Calculated results with some random noise added

| Compound | Symmetry | System | Theory | Remark | Result |
|---|---|---|---|---|---|
| zinc-blende indium phosphide | - | vacancy-sulfur pair (Vac_In–S_P) | approximate DFT-HSE06 | S_P–v_In can rearrange into a lower defect; v_In can rearrange into a lower defect | E_bind for (S_P-Vac_In)⁻² formed from S_P⁺¹ + Vac_In⁻³ (> 0 is attractive) 1.39 eV |
| InGaZnO4 | P2/m | N on O's site next to a vacancy of In, an ordered alloy | approximate DFT-HSE06 | N_O–v_In(+4) may not be converged; N_O(+5) may not be converged; the host may rearrange around v_In(0) | E_bind for Fermi level at the valence band maximum (> 0 is attractive) 5.12 eV |
| polar orthorhombic hafnium oxide | Pca2₁ | yttrium-nitrogen pair (Y_Hf–N_O) | approximate DFT-HSE06 | - | E_bind for (N_O-Y_Hf)⁻² formed from N_O⁻¹ + Y_Hf⁻¹ (> 0 is attractive) -0.4 eV |
| 4H-SiC | P63mc | O on C's site next to P on Si's site | approximate DFT-HSE06 | - | E_bind for (O_C-P_Si)⁺³ formed from O_C⁺² + P_Si⁺¹ (> 0 is attractive) -1.53 eV |
| monoclinic zirconia | P2₁/c | niobium-calcium pair (Nb_Zr–Ca_Zr) | approximate DFT-HSE06 | the host may rearrange around Ca_Zr(0) | E_bind for neutral pair from neutral constituents (> 0 is attractive) 3.19 eV |
| hexagonal gallium nitride | - | silicon-fluorine pair (Si_Ga–F_N) | approximate DFT-HSE06 | - | E_bind for (F_N-Si_Ga)⁺¹ formed from F_N⁰ + Si_Ga⁺¹ (> 0 is attractive) 0.12 eV |
| c-indium oxide | - | tungsten-tin pair (W_In–Sn_In) | approximate DFT-HSE06 | - | E_bind for (Sn_In-W_In)⁺⁴ formed from Sn_In⁺¹ + W_In⁺³ (> 0 is attractive) -0.84 eV |
| c-silicon | - | iron-aluminum pair (Feᵢ–Al_Si) | approximate DFT-HSE06 | - | E_bind for (Al_Si-Feᵢ)⁰ formed from Al_Si⁻¹ + Feᵢ⁺¹ (> 0 is attractive) 0.79 eV |
| quartz (silica) | P3₂21 | fluorine-fluorine pair (Fᵢ–Fᵢ) | approximate DFT-HSE06 | the host may rearrange around F_i–F_i(0); F_i can rearrange into a lower defect | E_bind for neutral pair from neutral constituents (> 0 is attractive) 1.67 eV |
| bixbyite scandium oxide | - | vacancy-silicon pair (Vac_Sc–Si_Sc) | approximate DFT-HSE06 | - | E_bind for (Si_Sc-Vac_Sc)⁻⁴ formed from Si_Sc⁻¹ + Vac_Sc⁻³ (> 0 is attractive) 0.03 eV |
| CuAu-I ordered InGaAs₂ | P-4m2 | vacancy-beryllium pair (Vac_As–Be_Ga), ordered alloy structure | approximate DFT-HSE06 | - | E_bind for neutral pair from neutral constituents (> 0 is attractive) 0.81 eV |
| diamond-cubic germanium | Fd-3m | oxygen-bismuth pair (Oᵢ–Bi_Ge) | approximate DFT-HSE06 | - | E_bind for (Bi_Ge-Oᵢ)⁺¹ formed from Bi_Ge⁺¹ + Oᵢ⁰ (> 0 is attractive) 0.42 eV |
| carbon | Fd-3m | oxygen-boron pair (O_C–B_C) | approximate DFT-HSE06 | - | E_bind for neutral pair from neutral constituents (> 0 is attractive) 5.07 eV |
| beta-gallium oxide | - | tin-calcium pair (Sn_Ga–Ca_Ga) | approximate DFT-HSE06 | - | E_bind for (Ca_Ga-Sn_Ga)⁺¹ formed from Ca_Ga⁰ + Sn_Ga⁺¹ (> 0 is attractive) 0.34 eV |
| Si2N2O | Cmc21 | B on Si's site next to F on O's site | approximate DFT-HSE06 | - | E_bind for (B_Si-F_O)⁰ formed from B_Si⁻¹ + F_O⁺¹ (> 0 is attractive) 2.38 eV |
| beta-silicon nitride | - | oxygen-vacancy pair (Oᵢ–Vac_Si) | approximate DFT-HSE06 | the host may rearrange around v_Si–O_i(-6); v_Si–O_i(-6) may not be converged; v_Si–O_i can rearrange into a lower defect; v_Si(-4) may not be converged; v_Si can rearrange into a lower defect; the host may rearrange around O_i(-2) | E_bind for Fermi level at the conduction band minimum (> 0 is attractive) -1.72 eV |